A neutral Al vacancy in SrCuAu4Al2 [R-3m] (Al-rich) was studied in ML-r2SCAN meta-GGA, where its ΔM_net equals 0.01 Bohr magnetons.

Within ML-r2SCAN meta-GGA, CaSiP2 [#15] is found to have a predicted minimum direct band gap of 1.39 eV.

LaSnBO6 [#4] was studied in ML-HSE06 hybrid DFT, where its n equals 1.80.

Within ML-r²SCAN+rVV10 shifted to the HSE06 gap, Cs2AgBrF8 [#14] is found to have a Δn (long-wavelength limit) of 0.227.

Be5Al6O14 [P-1] was studied in ML-r2SCAN meta-GGA, where its r2SCAN band gap without spin-orbit coupling equals 7.05 eV.

Within ML-r²SCAN+rVV10, LiSc10AgTe16 [#1] (300 K) is found to have a median heat-carrier speed of 1.71 km/s.

Within ML-HSE06 hybrid DFT, Cs3(B12H12)Cl [#166] is found to have a clamped-ion polarisability of 34.0 Å³ per formula unit.

Within ML-r2SCAN meta-GGA, IrIn4Ge [I41/amd] is found to have an ε2^inter(1 eV) of 28.4.

Within ML-r2SCAN meta-GGA, AlCrNi17Ge6C [#123] is found to have an electronic density of states at the Fermi level N(EF) of 0.378 per eV per atom.

Within ML-r²SCAN+U, NaFe(HPO3)2 [#186] is found to have a maximum local spin magnetic moment μ_spin within a sphere of 4.09 Bohr magnetons.

Within ML-r²SCAN+rVV10, BaAg2Te2S6 [#2] is found to have a predicted change in band gap per unit volumetric strain of 2.96 eV.

Within ML-r²SCAN+rVV10, the O8H8Br2CoN2S2(100) surface [#15] is found to have a predicted surface bandgap Eg of 2.96 eV.

Within ML-r²SCAN+rVV10 with HSE06 band edges, H(i) in Th2Se3Te [#8] (in the growth regime where the defect forms most readily) (remark: further charges may be stable) is found to have an energy of formation for net charge -1 with the electron chemical potential at the VBM of 2.54 eV.

Cs2SrPd9 [#166] was studied in ML-r2SCAN meta-GGA, where its ρλ equals 22.1 ×10⁻¹⁶ Ω m².

Within ML-r2SCAN meta-GGA, Ca7Ga5Sn4 [Cmc21] is found to have a cohesive energy of 3.21 eV/atom.

Fm-3m ThSe(100) on I41/a SrWO4(001), fit 4 was studied in ML-r²SCAN+rVV10 with HSE06 band edges (remark: this method failed a lab check), where its hole injection barrier equals 5.39 eV.

Within ML-r2SCAN meta-GGA, La3Pt [#194] is found to have an average volume per atom of 32.9 Å3/atom.

Within ML-r²SCAN shifted to the HSE06 gap, BaBi(SiO4)2 [#147] is found to have a refractive index at 589 nm of 2.07.

K2CeScSi4O12 [#15] was studied in ML-r²SCAN+U, where its mass density equals 3.44 g/cm^3.

Within ML-r2SCAN meta-GGA, Cr4GeSiC2 [#187] is found to have an ε2^inter(5 eV) of 13.8.

Within ML-r²SCAN with HSE06 band edges, the Cr3Ga/CdSe(0001) interface (remark: this method failed a lab check) is found to have a hole injection barrier of 1.75 eV.

Y2Cu2TeSe3 [P21/m] was studied in ML-r2SCAN meta-GGA, where its predicted minimum direct band gap equals 0.80 eV.

Ga4W5Ge [#123] was studied in ML-r2SCAN meta-GGA, where its AU equals 1.18.

VMoN [P3m1] was studied in ML-r2SCAN meta-GGA, where its ε2^inter(3 eV) equals 21.1.